ML estimates for real and hypothetical materials (not first-principles results):

amorphous Si51Al49 oxynitride with 35% N was studied in ML-r²SCAN (remark: a learned potential made the glass), where its static k value equals 7.7.
Within ML-r²SCAN, amorphous P51Fe49 oxynitride with 46% N (remark: a learned potential made the glass) is found to have a static k value of 10.5.
amorphous Zn76Ge24 oxide was studied in ML-r²SCAN (remark: a learned potential made the glass), where its static k value equals 11.5.
Within ML-r²SCAN, amorphous Al56Mg27Ta17 oxide (remark: a learned potential made the glass) is found to have a static k value of 10.8.
Within ML-r²SCAN, amorphous Hf73Al27 oxynitride with 46% N (remark: a learned potential made the glass) is found to have a static k value of 20.7.
amorphous Si0.67Y0.17Ca0.16O0.896N0.573 was studied in ML-r²SCAN (remark: a learned potential made the glass), where its static k value equals 10.0.
amorphous 48.4ZnO·24.2In2O3·27.3HfO2 was studied in ML-r²SCAN (remark: a learned potential made the glass), where its static k value equals 16.4.
amorphous Si94B6 oxynitride with 40% N was studied in ML-r²SCAN (remark: a learned potential made the glass), where its static k value equals 5.45.
amorphous (WO3)0.809(La2O3)0.064(TiO2)0.096(CaO)0.032 was studied in ML-r²SCAN (remark: a learned potential made the glass), where its static k value equals 11.7.
amorphous Y18Ge22Sb27Te33 was studied in ML-r²SCAN (remark: a learned potential made the glass), where its static k value equals 30.5.
Within ML-r²SCAN, amorphous 75.6SiO2·11.1K2O·13.3MgO (remark: a learned potential made the glass) is found to have a static k value of 5.46.
amorphous Hf33As43Te24 was studied in ML-r²SCAN (remark: a learned potential made the glass), where its static k value equals 20.4.